amorphous Sb19In32Te26Se23 / ML-DFT-r2SCAN (remark: a learned potential made the glass) / static dielectric constant: 29.4
Ir in contact with SiGe(100) / ML-DFT-r2SCAN / interface energy per unit area: -1.15 J m⁻²
Ca₂Mn₃Sn(PO₄)₆ (C2/c, monoclinic) / ML-r2SCAN+U / E_form: -2.53 eV/atom
a-Al–B–O–N (32.6 at.% Al, 16.1 at.% B, 7.7 at.% O and 43.6 at.% N) / ML-DFT-r2SCAN (remark: a learned potential made the glass) / static dielectric constant: 9.1